1. TaAuSi (Pnma, No. 62): ML-r2SCAN imaginary part of the interband dielectric function at 1.5 eV 26
2. Al2CS (C222, No. 21): ML-r²SCAN+rVV10 shifted to the HSE06 gap direct absorption edge (α = 1 μm⁻¹) 3.6 eV